Estimated by a model fitted to DFT

film of Ni3Sn4 (100) on CrB (111) by ML-r²SCAN+rVV10 => work of separation 3.15 J/m²
film of VNi3 (101) on BaMg2Bi2 (0001) by ML-r²SCAN+rVV10 (remark: this method failed a lab check: work of separation) => work of separation 2.58 J/m²
film of hexagonal NbN (10-10) on CuAlTe2 (110) by ML-r²SCAN+rVV10 (remark: this method failed a lab check: work of separation) => work of separation 0.73 J/m²
film of LiTl (110) on NaO (10-10) by ML-r²SCAN+rVV10 (remark: this method failed a lab check: work of separation) => work of separation 1.28 J/m²
P4/mmm CoPt(101) on Pm-3m TlCl(110) by ML-r²SCAN+rVV10 (remark: this method failed a lab check: work of separation) => work of separation 0.82 J/m²
film of Pt2Si (100) on CdGeAs2 (100) by ML-r²SCAN+rVV10 (remark: this method failed a lab check: work of separation) => work of separation 1.82 J/m²
film of NbGa3 (001) on La2Sn2O7 (100) by ML-r²SCAN+rVV10 (remark: this method failed a lab check: work of separation) => work of separation 1.43 J/m²
film of TiSi2 (111) [Fddd] on Na (110) by ML-r²SCAN+rVV10 => work of separation 1.2 J/m²
film of YGe (001) on NiS (11-20) by ML-r²SCAN+rVV10 => work of separation 2.25 J/m²
film of K (111) on NdSF (001) by ML-r²SCAN+rVV10 (remark: this method failed a lab check: work of separation) => work of separation 0.71 J/m²
Ca (001) deposited on lithium niobate-type LiTaO3 (11−20) by ML-r²SCAN+rVV10 (remark: this method failed a lab check: a work of adhesion's change between two substrates) => work of separation 1.59 J/m²
film of K (100) on BeSe (100) by ML-r²SCAN+rVV10 (remark: this method failed a lab check: work of separation) => work of separation 1 J/m²